| Formula | Symmetry | Case | Functional | Ionization potential [eV] |
|---|---|---|---|---|
| SrZrSeS2 | Pnma | (100) surface | ML-r2SCAN+rVV10 | 6.12 |
| Ni4O3(O2) | R-3m | (01-18) surface | ML-r2SCAN+U | 5.39 |
| monoclinic YCo<sub>3</sub>O<sub>6</sub> | C2/m | (20-1) surface plane | ML-r2SCAN+U | 5.30 |
| orthorhombic K<sub>6</sub>AlZnH<sub>4</sub>F<sub>7</sub> | Pbca | (010) surface plane | ML-r2SCAN | 4.20 |